Estimates from a network trained on simulations for real and hypothetical materials.

MgV2F12 (space group R-3) by ML-HSE06 => electronic part of the relative permittivity (εel) 2.37
pyrochlore yttrium ruthenate by ML-PBEsol+U => electronic part of the relative permittivity (εel) 7.26
BCrF6 (space group R-3) by ML-r²SCAN+U and HSE06 => electronic part of the relative permittivity (εel) 2.22
Hf3Mg2Ti3S16 (space group C2) by ML-HSE06 => electronic part of the relative permittivity (εel) 7.04
KCaBe2(BO3)2F (space group Cc) by ML-HSE06 => electronic part of the relative permittivity (εel) 2.47
CaBi2F12 (space group P-1) by ML-HSE06, on the structure from r²SCAN0 => ε∞ (HSE06) 2.23
BaSr3Ge2 (space group Pmc21) by ML-r²SCAN => electronic part of the relative permittivity (εel) 13.9
Zn3SiAs2S2 (space group P-4m2) by ML-HSE06 => electronic part of the relative permittivity (εel) 7.23